## In₀.₈₇₅Ga₀.₁₂₅P/In₀.₁₂₅Ga₀.₈₇₅As, coherently strained to (001)-oriented In₀.₃₁₂₅Ga₀.₆₈₇₅As
ML-HSE06+SOC results
remark: this method failed a lab check
Ev(In₀.₈₇₅Ga₀.₁₂₅P) - Ev(In₀.₁₂₅Ga₀.₈₇₅As): -0.47 eV

## Al0.5Ga0.5As/ZnSe0.8125Te0.1875 on GaAs(001)
ML-HSE06+SOC results
remark: this method failed a lab check
Ev(Al₀.₅Ga₀.₅As) - Ev(ZnSe₀.₈₁₂₅Te₀.₁₈₇₅): 0.32 eV